According to ML-r2SCAN, a neutral Pt vacancy in Sc2Pt9Bi in P4/mmm (Pt-rich) has a formation energy of 0.69 eV.
At the ML-r²SCAN+rVV10 level, a neutral H vacancy in C2H10Ce2F10O2 in C2/c (H-rich) shows a formation energy of 1.16 eV.
According to ML-r2SCAN, a neutral As vacancy in ZnCuLuAs2 in P3m1 (at the As-rich extreme) has a formation energy of 2.72 eV.
According to ML-r²SCAN+rVV10, a neutral Se vacancy in Sb3AsSe6 in P2_1/m (at the Se-rich extreme) has a formation energy of 0.77 eV.
At the ML-r2SCAN level, a neutral Na vacancy in ReNaO4 in I4_1/a (at the Na-rich extreme) shows a formation energy of 6.20 eV.
According to ML-r2SCAN, a neutral Cr vacancy in E-Al18Cr2Mg3 (at the Cr-rich extreme) has a formation energy of 1.53 eV.
According to ML-r²SCAN+U, a neutral O vacancy in IrMnCa2O6 in P2_1/m (at the O-rich extreme) has a formation energy of 2.85 eV.
According to ML-r2SCAN, a neutral V vacancy in Sc7VN8 in Fm-3m (V-rich) has a formation energy of 4.97 eV.
At the ML-r²SCAN+rVV10 level, a neutral S vacancy in CeSrS3 in Pnma (at the S-rich extreme) shows a formation energy of 2.06 eV.
At the ML-r2SCAN level, a neutral Ge vacancy in RhCuSrGe2 in P4/nmm (at the Ge-rich extreme) shows a formation energy of 1.52 eV.
According to ML-r2SCAN, a neutral Ru vacancy in Zn4Sn3RuP16O48 in P1 (Ru-rich) has a formation energy of 0.54 eV.
At the ML-r2SCAN level, a neutral W vacancy in MgWO4·H2O in P-1 (at the W-rich extreme) shows a formation energy of 12.38 eV.
According to ML-r2SCAN, a neutral Zn vacancy in ZnMg2P2 in Ibca (at the Zn-rich extreme) has a formation energy of 2.25 eV.
According to ML-r2SCAN, a neutral Ge vacancy in FeMn3Ge3 in Pmma (at the Ge-rich extreme) has a formation energy of 1.65 eV.
At the ML-r2SCAN level, a neutral O vacancy in MgEuSrSbO6 in P4/nmm (at the O-rich extreme) shows a formation energy of 3.50 eV.
According to ML-r2SCAN, a neutral Zr vacancy in FePd4Zr5Ge5 in Imm2 (at the Zr-rich extreme) has a formation energy of 3.06 eV.
According to ML-r2SCAN, a neutral Pd vacancy in PdV in P4/mmm (at the Pd-rich extreme) has a formation energy of 2.74 eV.
At the ML-r²SCAN+rVV10 level, a neutral S vacancy in BaSiAg3Se3S3 in Cm (at the S-rich extreme) shows a formation energy of 1.06 eV.
According to ML-r2SCAN, a neutral Y vacancy in Y2Ru3Si5 in Pnnm (Y-rich) has a formation energy of 4.28 eV.
At the ML-r2SCAN level, a neutral C vacancy in Ti6BC3 in P2_1/m (at the C-rich extreme) shows a formation energy of 2.52 eV.
At the ML-r2SCAN level, a neutral S vacancy in SnCr2Ag2S6 in C2/m (at the S-rich extreme) shows a formation energy of 2.31 eV.
At the ML-r²SCAN+rVV10 level, a neutral Au vacancy in AuNTe2 in R-3m (at the Au-rich extreme) shows a formation energy of 0.42 eV.
According to ML-r2SCAN, a neutral Cu vacancy in luzonite Cu3AsS4 (at the Cu-rich extreme) has a formation energy of 0.53 eV.
According to ML-r2SCAN, a neutral Ga vacancy in Ni8Cu12Ga5Y5 in Pm (at the Ga-rich extreme) has a formation energy of 2.04 eV.